amorphous Si80B20 oxynitride with 39% N by ML-r²SCAN+rVV10 (remark: a learned potential made the glass) -> formation energy E_f -2.1 eV/atom
a-As67Ge10S8Te15 by ML-r²SCAN+rVV10 (remark: a learned potential made the glass) -> formation energy E_f 0.1 eV/atom
amorphous C38H46Si16 at 2.592 g/cm³ by ML-r²SCAN+rVV10 (remark: a learned potential made the glass) -> formation energy E_f 0.1 eV/atom
B31Ti64W5 amorphous alloy by ML-DFT (r2SCAN) (remark: a learned potential made the glass) -> formation energy E_f -0.3 eV/atom
a-Ge33S44Se23 by ML-r²SCAN+rVV10 (remark: a learned potential made the glass) -> formation energy E_f -0.2 eV/atom
a-Zr0.55Al0.35Te0.1O1.825 by ML-r²SCAN+rVV10 (remark: a learned potential made the glass) -> formation energy E_f -3.3 eV/atom
a-Si0.64Ga0.23In0.13O1.82 by ML-r²SCAN+rVV10 (remark: a learned potential made the glass) -> formation energy E_f -2.6 eV/atom
a-Ga23In15Se62 by ML-r²SCAN+rVV10 (remark: a learned potential made the glass) -> formation energy E_f -0.6 eV/atom
a-Sb18Sn6Te76 by ML-r²SCAN+rVV10 (remark: a learned potential made the glass) -> formation energy E_f 0.0 eV/atom
Al8Co27Hf65 amorphous alloy by ML-DFT (r2SCAN) (remark: a learned potential made the glass) -> formation energy E_f -0.1 eV/atom
a-Mg0.4Al0.39Si0.12Zr0.09O1.405 by ML-r²SCAN+rVV10 (remark: a learned potential made the glass) -> formation energy E_f -3.1 eV/atom
a-Ta0.42La0.4Ti0.18O2.01 by ML-r²SCAN+rVV10 (remark: a learned potential made the glass) -> formation energy E_f -3.4 eV/atom